Q: What does ML-r²SCAN+rVV10 with HSE06 band edges give for Mo(110)/single-layer PtTe2 (remark: this method failed a lab check)?
A: The electron barrier is 1.0 eV.

Q: What does ML-r²SCAN+rVV10 with HSE06 band edges give for PdTe2/single-layer MoTe2 (remark: this method failed a lab check)?
A: The electron barrier is 0.8 eV.

Task: estimate the ML-r²SCAN+rVV10 with HSE06 band edges result for Ir(110)/single-layer HfS2 (remark: this method failed a lab check).
Answer: electron barrier 0.6 eV

Q: What does ML-r²SCAN+rVV10 with HSE06 band edges give for monolayer GaTe on Zr(0001) (remark: this method failed a lab check)?
A: The electron barrier is 0.8 eV.

Q: What does ML-r²SCAN+rVV10 with HSE06 band edges give for Sn(101)/single-layer Bi2Te3 (remark: this method failed a lab check)?
A: The electron barrier is -0.7 eV.

Task: estimate the ML-r²SCAN+rVV10 with HSE06 band edges result for ZrSiSe/single-layer MoSSe (Se side down) (remark: this method failed a lab check).
Answer: electron barrier 1.3 eV

Q: What does ML-r²SCAN+rVV10 with HSE06 band edges give for Mo(100)/single-layer SnO (remark: this method failed a lab check)?
A: The electron barrier is 2.0 eV.

Task: estimate the ML-r²SCAN+rVV10 with HSE06 band edges result for Pb(110)/single-layer GaTe (remark: this method failed a lab check).
Answer: electron barrier 0.4 eV